Estimates, from a fitted model

ML-estimated bulk modulus [GPa]:
Tl1.92Cd0.08Mn2O7 | 205
Si4Ir2O | 202
TiAg12 | 101
Fe2Mn3O18Se6 | 51
Sr0.06Ca1.94Mn3O8 | 138
InS2 | 52
RbSi2P3 | 39.3
NaFe2Sb2 | 39.2
Ni2Mo3C0.9N0.1 | 321
RbI3 (rubidium triiodide) | 6.3
I4/mmm Rh7Ge | 250
F-43m Ga0.85In0.15P | 83
Fd-3m La2Pt2O7 | 182
EuTi2S | 72
Ti0.78Li0.22 | 79
La3Cd2O7 | 115
C2/m Cr2NiH2O5 | 157
Na3GaF6 (sodium hexafluorogallate) | 47.9
MnNi2O4 | 175
CrSe0.06Te1.54 | 45.2
EuCdSn | 41.5
K1.81Zn0.19Mn2O7 | 23.7
HfNbZrAu | 140
H1.69Y0.31O3 | 26.2
Rb3AlCl6 | 15.9
BiNi2O5 | 155
Ce2N3 | 136
Co0.95Si2Ni0.05 | 183
NiPbS3 | 45.1
Zr2SiO5 | 161
CRh3 | 266
Ca4InCN5 | 80